Estimates, from a fitted model

ML-estimated enthalpy of formation from the elements [eV/atom]
Ta₃Ag₃B₄O₁₅: -2.41
bismuth nitride: 0.37
Si₄Pd₁₃: -0.61
CaNi₂(PO₄)₂: -2.42
YbTl₃: -0.31
In₇P₁₀: -0.26
Cu4Ho7I3O13: -2.78
IEu₃O₄: -3.14
Li₁₆In₂Sn₂Te₁₅: -0.87
Zn₀.₉Na₀.₁O: -1.80
Zn3PbO4: -1.53
RbH2BrO2: -1.05
Ti₈Si₂Pt₃C₉: -0.75
Gd₂O₂C₂: -2.24
Ti₂N₂O: -2.05
Pb₃Pd₂ (P3̄m1): -0.28
LiSnRh₄: -0.31
CuH₂: 0.13
Nd₀.₉₅Bi₀.₀₅CoO₂.₉₈₅: -2.54
MgNi₂Cu: -0.13
germanium carbide: 0.12
thallium(III) bromide: -0.58
SiAg₂S₃: -0.49
rubidium hexafluorotitanate: -3.44